Machine-learning estimates, not calculations

ML-r²SCAN+rVV10 gives the tungsten monoboride (001) [I41/amd]/BaMg2Sb2(10-11) [P-3m1] interface (remark: this method failed a lab check: work of separation) an interfacial work of separation of 1.1 J m⁻².
ML-r²SCAN+rVV10 predicts that the niobium(110) [Im-3m]/CaGeN2(100) [I-42d] interface (remark: this method failed a lab check: work of separation) has an interfacial work of separation of 4.13 J m⁻².
ML-r²SCAN+rVV10 gives the TbZn(110) [Pm-3m]/BaPd(010) [Cmcm] interface an interfacial work of separation of 1.3 J m⁻².
ML-r²SCAN+rVV10 gives the Pd2Ge(11-21) [P-62m]/tin tungstate (010) [Pnna] interface (remark: this method failed a lab check: work of separation) an interfacial work of separation of 0.97 J m⁻².
ML-r²SCAN+rVV10 gives the tungsten(110) [Pm-3n]/indium bismuthide (102) [P4/nmm] interface an interfacial work of separation of 2.7 J m⁻².
ML-r²SCAN+rVV10 predicts that silver(001) bonded to lanthanum oxybromide (001) (remark: this method failed a lab check: a work of adhesion's change between two substrates) has an interfacial work of separation of 0.43 J m⁻².
ML-r²SCAN+rVV10 gives Pm-3m RuAl(100) on Cmcm HfGe2(021) an interfacial work of separation of 4.29 J m⁻².
ML-r²SCAN+rVV10 predicts that scandium(0001) bonded to lithium chloride (001) (remark: this method failed a lab check: a work of adhesion's change between two substrates) has an interfacial work of separation of 0.58 J m⁻².